Estimates, from a fitted model

ML-estimated index n [Rb2Mg2Se3O12] = 1.60